Predictions of a model fitted to DFT for possibly hypothetical materials (not first-principles results):

| Compound | Space group | Case | Theory | Remark | Result |
|---|---|---|---|---|---|
| cadmium nitride (Cd4N5) | I4/m | - | ML-r2SCAN+rVV10 | - | compression modulus 88 GPa |
| Ir1 La1 Nb4 O14 Sr3 | R-3m | - | ML-r²SCAN | - | shear modulus G 88 GPa |
| non-crystalline germanium yttrium oxynitride (Y/(Ge+Y) = 0.26, N/(N+O) = 0.12) | - | - | ML-r²SCAN | a learned potential made the glass | estimated band gap (tail states included) 3.21 eV |
| hexagonal WSe2(0001) grown on hexagonal Li3As(10-10) | - | - | ML-r2SCAN+rVV10 | this method failed a lab check | ideal work of separation (W_sep) 0.36 J m⁻² |
| barium yttrium oxide (Ba3Y2O6) | I4/mmm | (110) surface | ML-r²SCAN | - | IP 3.98 eV |
| Mg(0001)–CeO2(111) interface | - | - | ML-r2SCAN+rVV10 with HSE06 band edges | - | electron injection barrier 0.72 eV |
| Li2 Mg3 Sc2 Te8 Zn1 | P1 | - | ML-r2SCAN+rVV10 | - | formation energy -1.10 eV atom⁻¹ |
| Fe1 Ge4 Si4 | P1 | iron-site vacancy | ML-r2SCAN with HSE06 band edges | further charges may be stable | ε(−1/0) − Ev 0.68 eV |
| barium zinc phosphide (BaZnP14) | Pnma | zinc interstitial | ML-HSE06 | further charges may be stable | ε(0/+1) − Ev 1.22 eV |
| Sc3CoC4 on 6H-SiC(0001) | - | - | ML-r²SCAN | - | interfacial energy 1.49 J m⁻² |
| amorphous Si82Ta18 oxide | - | - | ML-r²SCAN | a learned potential made the glass | formation energy -2.92 eV atom⁻¹ |
| Ag1 Ga6 In3 Y2 Zn2 | P4mm | - | ML-r²SCAN | - | resistivity ρ at 300 K 26.4 μΩ-cm |
| C3 La2 Si1 V5(11-20) surface | R-3m | - | ML-RPBE | - | DFT (RPBE) adsorption energy for H* -0.96 eV |
| Sr10(AsO4)6S | P-3 | - | ML-r²SCAN | without LO-TO splitting | maximum zone-center phonon frequency (no LO-TO splitting) 891 cm-1 |
| palladium gold boride (Pd4AuB) | C2/c | (100) surface | ML-r²SCAN | - | workfunction 4.89 eV |
| ZnSnP14 | Pnma | Se on P's site | ML-HSE06 | further charges may be stable | ε(0/+1) − Ev 1.48 eV |
| thorium zirconium oxide (ThZrO4) | C2/c | - | ML-r²SCAN | - | compression modulus 176 GPa |
| 1L-GaTe/ZrSiTe | - | - | ML-r2SCAN+rVV10 with HSE06 band edges | this method failed a lab check | electron injection barrier 1.35 eV |
| Pd(001)–TiB(101) interface | - | - | ML-r2SCAN+rVV10 | this method failed a lab check | separation work 4.59 J m⁻² |
| gadolinium chromium oxide (Gd3Cr5O12) | P1 | - | ML-r²SCAN | - | average linear thermal expansion coefficient at 300 K 6.4 ×10⁻⁶ K⁻¹ |
| a-P0.7Zr0.3O2.35 on a GaN substrate | - | - | ML-r2SCAN with hybrid band edges | a learned potential made the glass; this method failed a lab check | ΔEc (P0.7Zr0.3O2.35 minus GaN) 3.62 eV |
| non-crystalline Zr0.75Pb0.2Si0.05O1.8 | - | - | ML-r²SCAN | a learned potential made the glass | static relative permittivity 22.6 |
| As2 Ba3 H4 O10 Ti1 | P1 | - | ML-r²SCAN | - | shear modulus G 24.6 GPa |
| interface between Mg2La and CdSe(0001) | - | - | ML-r²SCAN | - | interfacial energy -2.10 J m⁻² |